Calculated results with some random noise added

formula; symmetry; case; theory; remark; result
tetragonal SnO; #129; migration of the arsenic interstitial, tetragonal, singly negative; approximate DFT-r2SCAN; -; migration energy barrier Em parallel to the (0 0 1) plane 1.34 eV
hexagonal La2O3; P-3m1; N on O's site next to a vacancy of La; approximate DFT-HSE06; -; complex binding energy (EF at the CBM, positive means attraction) -0.98 eV
c-Si; -; defect pair of substitutional carbon and an interstitial hydrogen atom; approximate DFT-HSE06; -; (1-/0) level relative to the valence band maximum 0.55 eV
tetragonal SnO2; #136; tin-vacancy-assisted migration of tin-site tungsten, rutile, doubly negative; approximate DFT-r2SCAN; -; migration energy barrier along the [0 0 1] direction 4 eV
zinc-blende Si0.5Ge0.5; #216; defect pair of a boron dopant on a silicon site and an interstitial fluorine atom, modeled as an ordered alloy; approximate DFT-HSE06; "B_Si–F_i(0) can rearrange into a lower defect; B_Si–F_i can rearrange into a lower defect; B_Si(-1) can rearrange into a lower defect; F_i(+1) can rearrange into a lower defect; F_i can rearrange into a lower defect"; complex binding energy (B(Si) (q = -1) + F(i) (q = +1) → (B(Si)–F(i)) (q = 0), positive means attraction) 0.49 eV
cubic Ge; #227; germanium-vacancy-assisted migration of germanium-site carbon, diamond-cubic, doubly negative; approximate DFT-r2SCAN; -; energy barrier for three-dimensional migration 2.82 eV
wurtzite GaN; #186; defect pair of an aluminum dopant on a gallium site and an iron dopant on a gallium site; approximate DFT-HSE06; -; complex binding energy (neutral defects, positive means attraction) 0.78 eV
wurtzite AlN; #186; defect pair of a germanium dopant on an aluminum site and a nitrogen interstitial; approximate DFT-HSE06; -; (2-/0) level relative to the valence band maximum 4.77 eV
2H-WSe2; -; defect pair of a niobium dopant on a tungsten site and an interstitial hydrogen atom; approximate DFT-HSE06; -; complex binding energy (neutral defects, positive means attraction) 1.92 eV
Al2O3; R-3c; Cu migration by the interstitial mechanism, corundum, charge +1; approximate DFT-HSE06; -; migration energy barrier Em parallel to the (0 0 1) plane 1.77 eV
4H-SiC; P63mc; As on Si's site next to interstitial H; approximate DFT-HSE06; -; complex binding energy (As(Si) (q = +1) + H(i) (q = +1) → (As(Si)–H(i)) (q = +2), positive means attraction) -0.59 eV
rhombohedral AlLaO3; -; defect pair of a calcium dopant on a lanthanum site and a lanthanum vacancy defect; approximate DFT-HSE06; "the host may rearrange around Ca_La–v_La(+1); a lower state of Ca_La–v_La(+1) may be missing; the host may rearrange around Ca_La–v_La(0)"; (0/1+) level relative to the valence band maximum 0.31 eV
β-Si3N4; #176; defect pair of a phosphorus dopant on a silicon site and a silicon vacancy defect; approximate DFT-HSE06; "the host may rearrange around P_Si–v_Si(-1); P_Si–v_Si can rearrange into a lower defect; v_Si can rearrange into a lower defect"; complex binding energy (P(Si) (q = +1) + Vac(Si) (q = -2) → (P(Si)–Vac(Si)) (q = -1), positive means attraction) 2.09 eV
InGaZnO4; P2/m; Hf on In's site next to a vacancy of O, an ordered alloy; approximate DFT-HSE06; -; complex binding energy (Hf(In) (q = +1) + Vac(O) (q = +2) → (Hf(In)–Vac(O)) (q = +3), positive means attraction) -0.32 eV
baddeleyite (ZrO2); -; defect pair of a calcium dopant on a zirconium site and a chlorine dopant on an oxygen site; approximate DFT-HSE06; -; complex binding energy (Ca(Zr) (q = -2) + Cl(O) (q = +1) → (Ca(Zr)–Cl(O)) (q = -1), positive means attraction) 0.97 eV
orthorhombic NiSi; #62; silicon-vacancy-assisted migration of silicon-site arsenic, orthorhombic; approximate DFT-r2SCAN; -; migration energy barrier along the [0 1 0] direction 1.6 eV